Estimates from a network trained on simulations for real and hypothetical materials (not simulated directly).

ML-HSE06+SOC predicts that InAs/In0.4375Al0.1875Ga0.375As0.6875Sb0.3125 on InAs(001) has an estimated second layer's gap of 0.482 eV.
ML-HSE06+SOC gives the GaSb<sub>0.0625</sub>P<sub>0.9375</sub>/Mg<sub>0.125</sub>Zn<sub>0.875</sub>S heterojunction (substrate: InP(001)) an estimated second layer's gap of 2.11 eV.
ML-HSE06+SOC gives the Ge<sub>0.28125</sub>Si<sub>0.71875</sub>/Ge<sub>0.375</sub>Si<sub>0.625</sub> heterojunction (substrate: Si<sub>0.75</sub>Ge<sub>0.25</sub>(001)) an estimated second layer's gap of 0.97 eV.
ML-HSE06+SOC gives the Cd<sub>0.625</sub>Zn<sub>0.375</sub>Se/Al<sub>0.6875</sub>Ga<sub>0.3125</sub>P<sub>0.875</sub>Sb<sub>0.125</sub> heterojunction (substrate: In<sub>0.375</sub>Al<sub>0.625</sub>As(110)) an estimated second layer's gap of 1.40 eV.
ML-HSE06+SOC predicts that the InP<sub>0.5625</sub>As<sub>0.4375</sub>/Al<sub>0.1875</sub>In<sub>0.8125</sub>As heterojunction (substrate: InAs(001)) has an estimated second layer's gap of 0.605 eV.
ML-HSE06+SOC gives the Ge<sub>0.9375</sub>Si<sub>0.0625</sub>/In<sub>0.375</sub>Al<sub>0.625</sub>As<sub>0.125</sub>P<sub>0.875</sub> heterojunction (substrate: Si(001)) an estimated second layer's gap of 1.63 eV.
ML-HSE06+SOC gives GaAs0.125P0.875/GaP0.5625Sb0.4375 on GaAs(001) an estimated second layer's gap of 1.33 eV.
ML-HSE06+SOC predicts that the In<sub>0.5625</sub>Al<sub>0.4375</sub>As<sub>0.6875</sub>Sb<sub>0.3125</sub>/In<sub>0.9375</sub>Al<sub>0.0625</sub>As<sub>0.6875</sub>P<sub>0.3125</sub> heterojunction (substrate: InP(110)) has an estimated second layer's gap of 0.78 eV.